Rough figures, taken from calculations and perturbed at random.

Using approximate r2SCAN meta-GGA, we find that the highest transition state energy for dopant hopping for the Ga–vacancy pair moving on the Al sublattice in wurtzite AlN (charge state -3) is about 2.9 eV.
The approximate r2SCAN meta-GGA data give the highest transition state energy for dopant hopping for In migration by the vacancy mechanism in ZrO2 (P21/c, monoclinic, on Zr's site, paired with a vacancy of Zr, charge -5) (remark: The guest and the vacancy have formal charges of one sign, so they may repel, and be kept together only by the definition) as 1.87 eV.
Approximate HSE06 hybrid DFT | the Be–vacancy pair moving on the Al sublattice in wurtzite AlN (charge state -4) (remark: The guest and the vacancy have formal charges of one sign, so they may repel, and be kept together only by the definition) | highest transition state energy for dopant hopping | about 2.13 eV
For the Ni–vacancy pair moving on the Be sublattice in wurtzite BeO (charge state -2, unpaired electrons: 2), the highest transition state energy for dopant hopping at the approximate r2SCAN meta-GGA level of theory is 0.6 eV.
If you need the highest transition state energy for dopant hopping for the Ge–vacancy pair moving on the Pt sublattice in fcc Pt, approximate r2SCAN meta-GGA gives about 0.02 eV.
At the approximate r2SCAN meta-GGA level, the highest transition state energy for dopant hopping for the Zn–vacancy pair moving on the B sublattice in zinc-blende BAs (charge state -4) (remark: The guest and the vacancy have formal charges of one sign, so they may repel, and be kept together only by the definition; In r2SCAN a form with the empty site further from the guest, or the host further rearranged, lies up to 0.2 eV below the lowest compact form; The r2SCAN search in 216 sites also met a path whose top is at only about 3.1 eV) is 1.2 eV.
This section concerns the Ni–vacancy pair moving on the Zn sublattice in zinc-blende ZnTe (charge state -2, unpaired electrons: 2), whose highest transition state energy for dopant hopping in approximate r2SCAN meta-GGA is 0.84 eV.
System: the Ge–vacancy pair moving on the La sublattice in hexagonal La2O3 (charge state -2) (remark: The lowest form's or the saddle's largest moves, in the smaller cell and then in HSE06, add up to over 0.8 Å, so HSE06's value is less sure); functional: approximate r2SCAN meta-GGA; highest transition state energy for dopant hopping: 2.33 eV.
The highest transition state energy for dopant hopping that approximate HSE06 hybrid DFT assigns to S migration by the vacancy mechanism in GaAs (F-43m, zinc-blende, on As's site, paired with a vacancy of As, charge +2) (remark: The guest and the vacancy have formal charges of one sign, so they may repel, and be kept together only by the definition) is about 1.93 eV.
System: C migration by the vacancy mechanism in HfO2 (Pca21, polar orthorhombic, on O's site, paired with a vacancy of O, charge -2); functional: approximate r2SCAN meta-GGA; highest transition state energy for dopant hopping: 2.80 eV.
The approximate r2SCAN meta-GGA result for the highest transition state energy for dopant hopping of the Zn–vacancy pair moving on the Al sublattice in fcc Al is 0.15 eV.
Approximate r2SCAN meta-GGA predicts the highest transition state energy for dopant hopping for Ni migration by the vacancy mechanism in Mo (Im-3m, bcc, on Mo's site, paired with a vacancy of Mo) to be about 0.49 eV.
The approximate r2SCAN meta-GGA data give the highest transition state energy for dopant hopping for N migration by the vacancy mechanism in SiC (P63mc, 4H, on C's site, paired with a vacancy of C, charge +2, unpaired electrons: 1) as about 3.83 eV.
The approximate r2SCAN meta-GGA value of the highest transition state energy for dopant hopping for the In–vacancy pair moving on the Zn sublattice in zinc-blende ZnSe (charge state -1) is 1.42 eV.
Approximate r2SCAN meta-GGA predicts the highest transition state energy for dopant hopping for the Ta–vacancy pair moving on the Ni sublattice in fluorite-type NiSi2 (remark: In r2SCAN the search met a form with two or more host atoms on other elements' sites, 1.7 eV under the path's top) to be about 2.4 eV.
For the Ta–vacancy pair moving on the Hf sublattice in polar orthorhombic HfO2 (charge state -3), we find the approximate r2SCAN meta-GGA highest transition state energy for dopant hopping to be 1.81 eV.
